| Compound | Functional | Remark | ΦBn [eV] |
|---|---|---|---|
| PtTe/single-layer antimony telluride | ML-r2SCAN+rVV10 with HSE06 band edges | this method failed a lab check | 0.2 |